ML-r2SCAN with HSE06's shift gives amorphous Sn0.5Ti0.33Zr0.17O1.042N0.639 (remark: a learned potential made the glass; this method failed a lab check) an estimated E_Tauc of 2.69 eV.
ML-r2SCAN with HSE06's shift predicts that amorphous (HfO2)0.81(BaO)0.12(TiO2)0.07 (remark: a learned potential made the glass; this method failed a lab check) has an estimated E_Tauc of 4.66 eV.
ML-r2SCAN with HSE06's shift predicts that amorphous Zr0.76B0.24O1.487N0.262 (remark: a learned potential made the glass; this method failed a lab check) has an estimated E_Tauc of 4.00 eV.
ML-r2SCAN with HSE06's shift predicts that amorphous Si64Te7Se29 (remark: a learned potential made the glass; this method failed a lab check) has an estimated E_Tauc of 1.47 eV.
ML-r2SCAN with HSE06's shift gives amorphous (SiO2)0.763(CaO)0.206(P2O5)0.031 (remark: a learned potential made the glass; this method failed a lab check) an estimated E_Tauc of 6.95 eV.
ML-r2SCAN with HSE06's shift predicts that amorphous (SnO2)0.591(Al2O3)0.138(In2O3)0.119(WO3)0.151 (remark: a learned potential made the glass; this method failed a lab check) has an estimated E_Tauc of 3.34 eV.
ML-r2SCAN with HSE06's shift predicts that amorphous Ta45Ti34Ba21 oxynitride with 45% N (remark: a learned potential made the glass; this method failed a lab check) has an estimated E_Tauc of 3.21 eV.
ML-r2SCAN with HSE06's shift predicts that amorphous Si0.81B0.1Zr0.09O0.6N0.9 (remark: a learned potential made the glass; this method failed a lab check) has an estimated E_Tauc of 3.78 eV.